Estimates for ideal, clean interfaces

* HoTl(111) on an iridium oxide (110) substrate: ML-r2SCAN+rVV10 work of separation 4.5 J/m²
* Pm-3m LuPd(110) on P-3m1 La2O3(0001): ML-r2SCAN+rVV10 (remark: this method failed a lab check: work of separation) work of separation 1.73 J/m²
* lead(111) on a LaRh₂(111) substrate: ML-r2SCAN+rVV10 work of separation 2.27 J/m²
* tetragonal molybdenum dioxide (100) on a Nb₂B₃(010) substrate: ML-r2SCAN+rVV10 work of separation 3.01 J/m²
* YNi₂(100) on a nickel germanide (001) substrate: ML-r2SCAN+rVV10 work of separation 3.19 J/m²
* rubidium hexachlorostannate (100) on a Sr₄As₂O(001) substrate: ML-r2SCAN+rVV10 work of separation 0.29 J/m²
* SrCaGe(001) on a Sm₂O₂Se(011̄1) substrate: ML-r2SCAN+rVV10 work of separation 0.88 J/m²
* YRh₂(111) on a sodium chloride (100) substrate: ML-r2SCAN+rVV10 (remark: this method failed a lab check: work of separation) work of separation 0.76 J/m²
* P-3m1 HfTe2(0001) on Pm-3m HoRh(111): ML-r2SCAN+rVV10 work of separation 1.52 J/m²
* holmium monotelluride (100) on a CaTi₂O₄(010) substrate: ML-r2SCAN+rVV10 work of separation 1.5 J/m²
* nickel nitride (112̄1) on a ditantalum silicide (101) substrate: ML-r2SCAN+rVV10 work of separation 4.82 J/m²
* K-terminated cubic perovskite-structured potassium magnesium fluoride (001) covered by Pt₃Sn(111): ML-r2SCAN+rVV10 (remark: this method failed a lab check: a work of adhesion's change between two substrates) work of separation 0.39 J/m²
* NdMg₂(110) on a thallium bismuth sulfide (101̄4) substrate: ML-r2SCAN+rVV10 (remark: this method failed a lab check: work of separation) work of separation 1.99 J/m²
* P-6m2 WC(10-10) on Im-3m Li(100): ML-r2SCAN+rVV10 work of separation 2.87 J/m²
* Fm-3m HfC(100) on Pm-3m TbHg(110): ML-r2SCAN+rVV10 work of separation 2.09 J/m²
* TiW(100) [bcc (100)] on a PdHg(101) substrate: ML-r2SCAN+rVV10 work of separation 3.31 J/m²